Estimates, from a fitted model

Columns: ML-estimated C_11 [GPa]; ML-estimated characteristic Debye temperature [K]; ML-estimated average volume per atom [Å³]
ordered TlI1.5Cl1.5, 17.2 105 34.9
Fe1.07Cr0.93O3, 345 620 9.89
CaNi2Te3O12 (P6_3/m), 215 441 11.89
IrSr, 108 168 26.7
Tm10S17, 126 276 22.7
Pd0.6Rh0.4, 307 365 14.32
Si0.91Mo0.09, 242 627 15.47
In2Mg3Cl2O5, 182 404 14.03
InTl3Se3, 36.4 124 29.5
Nb2GeO7, 232 455 12.89
CrFePd, 207 365 13.47
Ca0.4Ga2Co0.6O4, 187 448 11.61
ScMgSmO4, 258 548 12.13
ZrGa0.5Pt0.5, 195 275 18.89
Ba0.15Mn2.85P, 165 405 13.44
Ni2.9492Re0.3635Al0.5453Be0.142, 278 444 11.31